# Predictions of a model fitted to DFT for possibly hypothetical materials

I6O18Rb2Sn in P31m, at 300 K by ML-r²SCAN => percentage of κ_lat carried by phonon coherences 29
Al12Au7CaZn in P-6 by ML-r²SCAN => CIELAB lightness L* 78
MgW2CN2 in P63/mmc by ML-GGA-PBEsol => E-modulus 532 GPa
BaZn2N2 in Pnma, neutral Ba vacancy, Ba-rich by ML-r²SCAN => net moment change 0.0 μB